Machine-learning estimates, not calculations

{"compound": "polar orthorhombic HfO2", "system": "diffusion of the Lu_Hf-V_Hf complex, net charge -5", "method": "ML-estimated hybrid DFT (HSE06)", "migration barrier [eV]": 2.98}
{"compound": "diamond (C)", "system": "chlorine–cobalt complex (Cl_C–Co_i)", "method": "surrogate hybrid DFT (HSE06)", "binding energy E_b (Cl_C′ + Co_i′ ⇌ (Cl_C-Co_i)′′, positive = bound) [eV]": 3.99}
{"compound": "diamond-cubic Ge", "system": "boron–fluorine complex (B_Ge–F_Ge)", "method": "ML-estimated hybrid DFT (HSE06)", "remark": "shallow levels aren't counted", "(0/−) defect level above the top of the valence band [eV]": 0.67}
{"compound": "bixbyite In2O3", "space_group": "No. 206", "system": "sulfur–nickel complex (S_O–Ni_i)", "method": "estimated hybrid DFT (HSE06)", "remark": "shallow levels aren't counted", "(6+/4+) defect level below the bottom of the conduction band [eV]": 2.33}
{"compound": "α-quartz SiO2", "system": "antimony–strontium complex (Sb_Si–Sr_Si)", "method": "ML-estimated hybrid DFT (HSE06)", "binding energy E_b (E_F = E_v + E_g/2, positive = bound) [eV]": 2.09}
{"compound": "4H-SiC", "system": "carbon-site indium neighboring silicon-site vanadium", "method": "surrogate hybrid DFT (HSE06)", "remark": "shallow levels aren't counted", "(+/0) defect level above the top of the valence band [eV]": 0.93}
{"compound": "zinc-blende ZnSe", "system": "rhenium–cobalt complex (Re_Zn–Co_i)", "method": "surrogate hybrid DFT (HSE06)", "remark": "shallow levels aren't counted", "(2+/+) defect level below the bottom of the conduction band [eV]": 1.31}
{"compound": "monoclinic ZrO2", "space_group": "No. 14", "system": "barium–beryllium complex (Ba_Zr–Be_i)", "method": "ML-estimated hybrid DFT (HSE06)", "remark": "shallow levels aren't counted", "(2+/0) defect level above the top of the valence band [eV]": 1.18}
{"compound": "β-Ga2O3", "system": "migration of the tungsten interstitial, singly positive", "method": "surrogate hybrid DFT (HSE06)", "migration barrier [eV]": 0.96}
{"compound": "wurtzite GaN", "space_group": "No. 186", "system": "oxygen–beryllium complex (O_N–Be_i)", "method": "ML-hybrid DFT (HSE06)", "binding energy E_b (neutral defects, positive = bound) [eV]": 0.04}
{"compound": "zinc-blende InP", "space_group": "No. 216", "system": "phosphorus–sodium complex (P_In–Na_i)", "method": "estimated hybrid DFT (HSE06)", "remark": "shallow levels aren't counted", "(3+/2+) defect level above the top of the valence band [eV]": 0.49}
{"compound": "diamond cubic Si", "system": "boron–gallium complex (B_Si–Ga_Si)", "method": "ML-predicted hybrid DFT (HSE06)", "remark": "shallow levels aren't counted", "(−/2−) defect level above the top of the valence band [eV]": 0.44}